None of the values below was calculated or measured; each is a machine-learned estimate of what the named method would yield. Some random noise has been added.

As for a complex of the Pt-on-W substitution and interstitial Nb at nearest-neighbour separation in WSe2 (P63/mmc), the binding energy (neutral pair relative to its separate neutral parts, positive if bound) with ML-predicted HSE06 comes out at 3.2 eV.
Note on S at an interstitial site and Bi on the Cu sublattice side by side in Cu2O (Pn-3m): neutral complex binding energy with ML-predicted HSE06 is 1.8 eV.
The pairwise binding energy for a defect pair in monolayer MoTe2 with In on the Te sublattice next to Al on the Te sublattice (remark: all defects neutral), according to ML-predicted HSE06, is 1.0 eV.
The entry for interstitial O directly beside the C_i defect in C records the ML-predicted HSE06 pair stabilization energy (energy saved by combining two neutral defects into a neutral complex) as about 3.0 eV.
The ML-predicted HSE06 result for the neutral-state binding energy of the nearest-neighbour configuration of an interstitial Au atom and the Li interstitial in rutile GeO2 is 2.2 eV.
For the Te vacancy next to a single Cr interstitial in ZnTe (F-43m) (remark: all defects neutral), we find the ML-predicted HSE06 pairwise binding energy to be 1.2 eV.
The complex binding energy (sum of the two neutral formation energies minus that of the neutral pair) obtained with ML-predicted HSE06 for interstitial Fe immediately neighbouring Bi substituting for Sb in zinc-blende GaSb is 0.4 eV.
Note that the ML-predicted HSE06 association energy (energy released on pairing, with all species neutral) for a complex of the Y vacancy and S occupying one O site at nearest-neighbour separation in bixbyite Y2O3 is about 2.4 eV.
For the binding energy (neutral pair relative to its separate neutral parts, positive if bound) of the centre in monolayer WS2 resulting from the capture of one Cl atom adsorbed on the sheet by the V_S defect, ML-predicted HSE06 yields 3.49 eV.
The ML-predicted HSE06 value of the neutral-state binding energy for interstitial Zr as a nearest neighbour of S occupying one O site in monoclinic HfO2 is 0.8 eV.
ML-predicted HSE06 | WSe2 (P63/mmc) containing Hf on the W sublattice and the S-on-Se substitution as nearest neighbours | complex binding energy (sum of the two neutral formation energies minus that of the neutral pair) | 0.1 eV
ML-predicted HSE06 predicts the neutral-pair binding energy for interstitial B and substitutional Sb on the S site side by side in bulk 2H-MoS2 to be 1.15 eV.
